Estimates, from a fitted model

Columns: ML-estimated band gap [eV]; ML-estimated highest phonon frequency [cm^-1]; ML-estimated shear modulus [GPa]
Rb3SnCl7 = 4.13 311 6.2
Cs2NaPrI6 = 3.70 149 6.2
TaGeHS5 = 1.88 1278 15.0
MgSi0.6Ge0.4O3 [No. 61] = 6.65 1075 74
EuCd2Ni0.2P1.8 = 0.92 272 33.7
Mn4I2O9 = 3.20 746 30.3
KPPbO4 = 4.45 1045 21.6
GaSiTlSe4 = 2.32 477 14.2
Lu0.9Ho0.1H3 = 2.36 1665 54
S3Ti0.3Zr0.7 = 1.54 554 26.6
KLa0.8Y0.2TiO4 [P4/nmm] = 3.99 812 55
Ag2GeS2.78Se0.22 = 1.90 424 14.7
SrTi0.94Zr0.06O3 = 3.22 651 107
K3Li(MoO4)2 = 4.55 939 13.9
K2Zn4Eu4O11 = 3.02 582 48.3
VBr3O = 1.68 879 6.1
InP0.9Sb0.1 = 1.12 324 32.0
EuP2BiO8 [I41/amd] = 2.93 1103 47.5
Ce1.9Tb0.1GeO5 [No. 55] = 3.29 769 50
Ag5(VO4)Te [P4/nmm] = 1.26 680 17.0
CsI0.7Br0.3 = 6.07 77.2 7.4
RbCdTi3S3N3 = 1.48 715 34.7
Ga2AgSe0.175S3.325 = 2.77 380 23.3
Al4Cd2PdSe9 = 2.13 408 19.1